Estimated by a model fitted to DFT

ML-predicted r2SCAN+rVV10 predicts that the ZrMo2(110)/Si(110) interface (remark: this method failed a lab check: work of separation) has a work of separation of 4.53 J/m². ML-predicted r2SCAN+rVV10 gives Im-3m Nb(110) on P-3m1 Ag2BaS2(0001) (remark: this method failed a lab check: work of separation) a work of separation of 1.91 J/m². ML-predicted r2SCAN+rVV10 gives the Ag3PS4(100)/YVO4(100) interface a work of separation of 0.59 J/m². ML-predicted r2SCAN+rVV10 gives the Sn-terminated Zr2SnC(0001)–Pb(111) interface (remark: this method has passed no lab check, and failed one on pairs that react) a work of separation of 1.55 J/m².